A fitted model's guesses for real and hypothetical materials

At the ML-r2SCAN level, La4Fe3Cu4Ru [No. 28] shows a plasma frequency of 1.82 eV. At the ML model of the study of adsorption in HSE06+D4 (starting from r²SCAN+rVV10's structures) level, the (0001) surface of Pr2Dy3Mn10Ni6Pt4 [P3] shows a ΔE_O* (HSE06+D4) of -1.63 eV. At the ML-DD-RSH-CAM with spin-orbit coupling level, KSr2VO5 [No. 140] shows a predicted VBM–CBM gap of 5.12 eV. According to ML-HSE06, C16H13I3O [No. 7] has a predicted VBM–CBM gap of 3.15 eV. According to ML-r²SCAN+rVV10, Mo(110) on TaN(001) (rock salt structure) (remark: this method failed a lab check) has a work of separation W_sep of 3.81 J/m^2. According to ML-r2SCAN, GaZr on a-ZrO2 (remark: a learned potential made the glass) has an unrelaxed work of separation of 2.73 J/m^2. According to ML-HSE06, CuAuSe4 [No. 11] has an optical permittivity ε_opt of 13.1. At the ML-r²SCAN+rVV10 level, PbCdGeS4 [No. 82] (at T = 300 K) shows a κ_L (isotopically pure) of 0.68 W m⁻¹ K⁻¹. At the ML-r2SCAN level, LaAs3S9 [No. 63] shows an average electron effective mass of 1.20 m₀. According to ML-r2SCAN, a NiGe contact on α-Ga2O3(0001) has an interface energy E_int of 1.53 J/m^2. At the ML-r2SCAN level, ZnP2O6 [C2/m] shows an optical permittivity ε_opt of 2.87. At the ML-r2SCAN level, Zr8Al4C7S5 [P3m1] shows a plasma frequency of 2.68 eV. At the ML-r2SCAN level, KNiO2 [No. 122] shows a predicted VBM–CBM gap of 1.05 eV. According to ML-optB86b-vdW, the (001) surface of TiO5 [Cmcm] has a surface energy γ of 0.16 J/m^2. At the ML-HSE06+SOC level, AlP1−xSbx (x = 0.8125)/In0.625Ga0.375As0.625Sb0.375, (110) orientation, at the in-plane lattice constant of InAs (remark: this method failed a lab check) shows an E_c(In0.625Ga0.375As0.625Sb0.375) - E_c(AlP0.1875Sb0.8125) of -1.00 eV. According to ML-r²SCAN+rVV10 with HSE06 band edges, an In(101) coating on BeAl2O4(101) has an n-type Schottky barrier height of 4.21 eV. At the ML-r²SCAN+rVV10 with HSE06 band edges level, monolayer PtSe2/Rh(110) (remark: this method failed a lab check) shows an n-type Schottky barrier height of 1.09 eV. At the ML-r2SCAN level, SrNi2S3 [No. 92] shows a hole mass of 2.08 m₀. According to ML-r2SCAN, BaAsO3 [No. 1] (remark: without LO-TO splitting) has a highest Γ-point phonon frequency of 852 cm-1. At the ML-r2SCAN level, the (110) surface of Ca8GeSb [P4mm] shows a work function Φ of 2.69 eV. According to ML-r2SCAN, a neutral titanium vacancy defect in LaTi2Ru20 [No. 62] (Ti-rich limit) has an E_form of 3.99 eV. At the ML-r²SCAN with HSE06's shift level, Si0.45B0.43Zn0.12O1.66 glass (remark: a learned potential made the glass; this method failed a lab check) shows a predicted band gap energy by the Tauc method of 6.17 eV. At the ML-r2SCAN level, the (101) facet of ThMoC2 [No. 62] shows a work function Φ of 2.41 eV. According to ML-r2SCAN, Zn3Lu on a-SiO2 (remark: a learned potential made the glass) has an unrelaxed work of separation of 1.21 J/m^2. According to ML-r2SCAN, amorphous SiO2/HfO2 with a mixed-oxide dipole layer (75% Mo, 25% Pb) (remark: a learned potential made the glass; this method failed a lab check; the HfO2 is largely crystalline) has a threshold voltage shift of -0.473 V. According to ML-r2SCAN, GaRuP [No. 107] has a plasma frequency of 2.77 eV. At the ML-r2SCAN level, NbCr2 on In2AsP(001) shows an interface energy E_int of 0.28 J/m^2. According to ML-r²SCAN+rVV10 with HSE06 band edges, LaRhO3(001) [Pnma] on a CaO(100) [Fm-3m] substrate has an E_v(LaRhO3) - E_v(CaO) of 0.73 eV. At the ML-r²SCAN with HSE06 band edges level, a niobium substitutional on titanium in TiGe2O6 [No. 15] (optimal growth conditions for forming the defect) (remark: further charges may be stable) shows a formation energy for E_F in the middle of the band gap of -0.29 eV. At the ML model of the study of adsorption in HSE06 (starting from r²SCAN's structures) level, the (111) surface of AlVO4 [Cmcm] shows a HSE06 adsorption energy of CO of -0.50 eV. At the ML-G0W0 with spin-orbit coupling level, CaGa2SiN4 [I-42m] shows a predicted VBM–CBM gap of 3.96 eV. According to ML-RPBE, the (101) facet of NbNiPd2 [No. 139] has a ΔE_CO* (RPBE) of -1.61 eV.